These calculated values have been blurred a little, so none is exact

CuAu-type In0.5Ga0.5As, Si dopant on a Ga site adjacent to a Be dopant on a Ga site, ordered mixed crystal by approximate hybrid DFT (HSE06) (remark: Be_Ga–Si_Ga(0) can rearrange into a lower defect) => binding energy (positive if they attract) (between neutral defects) 1.02 eV